Machine-learning estimates, not calculations

surrogate HSE06 run on wurtzite GaN (space group P63mc), Fe on Ga's site next to interstitial Cu finished: binding energy for all-neutral constituents = 1.64 eV
ML-HSE06 run on wurtzite ZnO, K_Zn-F_i pair finished: binding energy, neutral complex from neutral partners = 1.53 eV
ML-HSE06 run on InGaZnO4 (space group P2/m), complex of Na at a Ga site and an Y atom occupying a Zn site, an ordered alloy finished: defect-pair binding energy for Na_Ga(-1) + Y_Zn(+1) → Na_Ga–Y_Zn(0) = 0.51 eV
estimated HSE06 run on cassiterite (SnO2), interstitial Be beside substitutional Ca on the Sn sublattice finished: complex binding energy for total charge 0 = 2.5 eV